# Values estimated by a neural network

KNbO3/PbHf0.5Sn0.5O3 on PrScO3(001)
functional: an ML model of a dielectric-dependent hybrid with spin–orbit coupling
remark: this method failed a lab check
E<sub>v</sub>(KNbO<sub>3</sub>) - E<sub>v</sub>(PbHf<sub>0.5</sub>Sn<sub>0.5</sub>O<sub>3</sub>): -0.50 eV

Ba0.5Sr0.5HfO3/CaSnO3 on NdGaO3(001)
functional: an ML model of a dielectric-dependent hybrid with spin–orbit coupling
remark: this method failed a lab check
E<sub>v</sub>(Ba<sub>0.5</sub>Sr<sub>0.5</sub>HfO<sub>3</sub>) - E<sub>v</sub>(CaSnO<sub>3</sub>): 0.44 eV

β-Ga<sub>1.5</sub>In<sub>0.5</sub>O<sub>3</sub>/β-Ga<sub>2</sub>O<sub>3</sub> interface, pseudomorphic on β-AlIn<sub>0.5</sub>Ga<sub>0.5</sub>O<sub>3</sub>(010)
functional: an ML model of a dielectric-dependent hybrid with spin–orbit coupling
remark: this method failed a lab check
E<sub>v</sub>(β-In<sub>0.5</sub>Ga<sub>1.5</sub>O<sub>3</sub>) - E<sub>v</sub>(β-Ga<sub>2</sub>O<sub>3</sub>): 0.00 eV

β-In<sub>0.5</sub>Al<sub>1.5</sub>O<sub>3</sub>/β-Ga<sub>0.75</sub>Al<sub>1.25</sub>O<sub>3</sub> interface, pseudomorphic on β-Al<sub>1.25</sub>Ga<sub>0.75</sub>O<sub>3</sub>(001)
functional: an ML model of a dielectric-dependent hybrid with spin–orbit coupling
remark: this method failed a lab check
E<sub>v</sub>(β-Al<sub>1.5</sub>In<sub>0.5</sub>O<sub>3</sub>) - E<sub>v</sub>(β-Al<sub>1.25</sub>Ga<sub>0.75</sub>O<sub>3</sub>): 0.08 eV

PbSnO<sub>3</sub>/LaScO<sub>3</sub> interface, pseudomorphic on KNbO<sub>3</sub>(001)
functional: an ML model of a dielectric-dependent hybrid with spin–orbit coupling
remark: this method failed a lab check
E<sub>v</sub>(PbSnO<sub>3</sub>) - E<sub>v</sub>(LaScO<sub>3</sub>): 0.46 eV

KNbO<sub>3</sub>/BaZrO<sub>3</sub> interface, pseudomorphic on BiIn<sub>0.5</sub>Y<sub>0.5</sub>O<sub>3</sub>(001)
functional: an ML model of a dielectric-dependent hybrid with spin–orbit coupling
remark: this method failed a lab check
E<sub>v</sub>(KNbO<sub>3</sub>) - E<sub>v</sub>(BaZrO<sub>3</sub>): 0.56 eV

β-Al<sub>0.25</sub>In<sub>0.5</sub>Ga<sub>1.25</sub>O<sub>3</sub>/β-Ga<sub>2</sub>O<sub>3</sub> interface, pseudomorphic on β-AlIn<sub>0.5</sub>Ga<sub>0.5</sub>O<sub>3</sub>(010)
functional: an ML model of a dielectric-dependent hybrid with spin–orbit coupling
remark: this method failed a lab check
E<sub>v</sub>(β-Al<sub>0.25</sub>In<sub>0.5</sub>Ga<sub>1.25</sub>O<sub>3</sub>) - E<sub>v</sub>(β-Ga<sub>2</sub>O<sub>3</sub>): 0.11 eV

β-Ga2O3/β-AlIn0.25Ga0.75O3 on β-AlIn0.5Ga0.5O3(010)
functional: an ML model of a dielectric-dependent hybrid with spin–orbit coupling
remark: this method failed a lab check
E<sub>v</sub>(β-Ga<sub>2</sub>O<sub>3</sub>) - E<sub>v</sub>(β-AlIn<sub>0.25</sub>Ga<sub>0.75</sub>O<sub>3</sub>): 0.10 eV

β-Ga<sub>1.25</sub>Al<sub>0.75</sub>O<sub>3</sub>/β-Ga<sub>0.5</sub>Al<sub>1.5</sub>O<sub>3</sub> interface, pseudomorphic on β-AlIn<sub>0.25</sub>Ga<sub>0.75</sub>O<sub>3</sub>(010)
functional: an ML model of a dielectric-dependent hybrid with spin–orbit coupling
remark: this method failed a lab check
E<sub>v</sub>(β-Al<sub>0.75</sub>Ga<sub>1.25</sub>O<sub>3</sub>) - E<sub>v</sub>(β-Al<sub>1.5</sub>Ga<sub>0.5</sub>O<sub>3</sub>): 0.16 eV

PbHf<sub>0.75</sub>Zr<sub>0.25</sub>O<sub>3</sub>/SrHfO<sub>3</sub> interface, pseudomorphic on LaScO<sub>3</sub>(001)
functional: an ML model of a dielectric-dependent hybrid with spin–orbit coupling
remark: this method failed a lab check
E<sub>v</sub>(PbZr<sub>0.25</sub>Hf<sub>0.75</sub>O<sub>3</sub>) - E<sub>v</sub>(SrHfO<sub>3</sub>): 1.24 eV

β-AlGa<sub>0.75</sub>In<sub>0.25</sub>O<sub>3</sub>/β-In<sub>0.5</sub>Al<sub>1.5</sub>O<sub>3</sub> interface, pseudomorphic on β-Al<sub>0.75</sub>In<sub>0.5</sub>Ga<sub>0.75</sub>O<sub>3</sub>(−201)
functional: an ML model of a dielectric-dependent hybrid with spin–orbit coupling
remark: this method failed a lab check
E<sub>v</sub>(β-AlIn<sub>0.25</sub>Ga<sub>0.75</sub>O<sub>3</sub>) - E<sub>v</sub>(β-Al<sub>1.5</sub>In<sub>0.5</sub>O<sub>3</sub>): 0.07 eV

Sr<sub>0.5</sub>Ba<sub>0.5</sub>TiO<sub>3</sub>/LaScO<sub>3</sub> interface, pseudomorphic on YScO<sub>3</sub>(001)
functional: an ML model of a dielectric-dependent hybrid with spin–orbit coupling
remark: this method failed a lab check
E<sub>v</sub>(Ba<sub>0.5</sub>Sr<sub>0.5</sub>TiO<sub>3</sub>) - E<sub>v</sub>(LaScO<sub>3</sub>): 0.28 eV

PbZr0.75Ti0.25O3/BiAl0.25Sc0.75O3 on LaAl0.75Ga0.25O3(001)
functional: an ML model of a dielectric-dependent hybrid with spin–orbit coupling
remark: this method failed a lab check
E<sub>v</sub>(PbZr<sub>0.75</sub>Ti<sub>0.25</sub>O<sub>3</sub>) - E<sub>v</sub>(BiAl<sub>0.25</sub>Sc<sub>0.75</sub>O<sub>3</sub>): 0.07 eV

β-In<sub>0.5</sub>Al<sub>0.5</sub>GaO<sub>3</sub>/β-Al<sub>0.25</sub>In<sub>0.5</sub>Ga<sub>1.25</sub>O<sub>3</sub> interface, pseudomorphic on β-Al<sub>0.5</sub>In<sub>0.25</sub>Ga<sub>1.25</sub>O<sub>3</sub>(001)
functional: an ML model of a dielectric-dependent hybrid with spin–orbit coupling
remark: this method failed a lab check
E<sub>v</sub>(β-Al<sub>0.5</sub>In<sub>0.5</sub>GaO<sub>3</sub>) - E<sub>v</sub>(β-Al<sub>0.25</sub>In<sub>0.5</sub>Ga<sub>1.25</sub>O<sub>3</sub>): 0.04 eV

NaSb<sub>0.75</sub>Ta<sub>0.25</sub>O<sub>3</sub>/Na<sub>0.5</sub>K<sub>0.5</sub>NbO<sub>3</sub> interface, pseudomorphic on KTaO<sub>3</sub>(001)
functional: an ML model of a dielectric-dependent hybrid with spin–orbit coupling
remark: this method failed a lab check
E<sub>v</sub>(NaTa<sub>0.25</sub>Sb<sub>0.75</sub>O<sub>3</sub>) - E<sub>v</sub>(K<sub>0.5</sub>Na<sub>0.5</sub>NbO<sub>3</sub>): -0.54 eV

KNbO<sub>3</sub>/La<sub>0.5</sub>Y<sub>0.5</sub>Sc<sub>0.5</sub>In<sub>0.5</sub>O<sub>3</sub> interface, pseudomorphic on PrScO<sub>3</sub>(001)
functional: an ML model of a dielectric-dependent hybrid with spin–orbit coupling
remark: this method failed a lab check
E<sub>v</sub>(KNbO<sub>3</sub>) - E<sub>v</sub>(La<sub>0.5</sub>Y<sub>0.5</sub>Sc<sub>0.5</sub>In<sub>0.5</sub>O<sub>3</sub>): 0.30 eV